Estimates, from a fitted model

# ML-estimated point of fusion [K]; ML-estimated Debye temperature [K]; ML-estimated thermal conductivity κ [W/(m K)]; ML-estimated highest phonon frequency [cm-1]; ML-estimated mean atomic volume [Å³]
Dy26Si9Ru8: 1500 233 1.30 294 23.2
NbGeRh: 1900 403 6.4 294 15.24
Be13Sr: 1800 941 41.7 854 10.37
Pd3As2S2: 930 207 9.3 365 17.95
In2O: 850 215 14.2 356 19.71
Cd4Eu3Ge3MgTe14: 1000 157 0.68 247 32.3
BaF: 1400 218 28.6 173 24.6
SnNb: 1700 304 10.5 266 21.1
Fe1.99Ni0.01As: 1200 297 5.9 296 13.05
Hg3GeF2: 520 124 11.5 293 20.0
ErAg3S3: 1300 199 0.51 294 20.7
SmGe2(ON)2: 1800 437 6.1 881 13.84
Al8YGe4: 1000 371 20.8 345 18.60
SnTa3Na9S14: 1100 226 0.86 432 22.9
AlS: 1400 323 11.6 478 20.9
SbS (Fm-3m): 860 205 1.30 242 24.9
Pb0.56Cd0.44F2: 1100 246 1.12 353 15.43
H2N2Br: 320 198 1.87 3324 13.78
LaSn2F7: 790 233 0.95 496 16.76
Zn3SO6: 1300 376 2.58 1204 12.15
cubic Ti3S (#221): 1900 392 4.63 416 15.45
hexagonal Ga2Ta (#180): 1500 333 13.3 263 16.50
Ce5Si3: 1600 222 1.50 279 26.7
Fe2La: 1300 223 8.1 236 18.41
BaLi2O2: 1600 414 2.80 516 13.86
GaNaS2: 1200 265 3.50 386 22.3
Cs2KAlF6: 1100 266 1.08 569 18.02
Sr2Zn3As4Pb3O21: 1300 327 1.69 885 13.69
MnPtP: 1300 250 6.0 391 14.69
AlBrO: 1100 321 5.6 847 18.42
Bi7Mg2Hf3Ca4: 1400 177 1.16 260 28.3
Sb6PbCl14: 520 160 0.59 308 28.8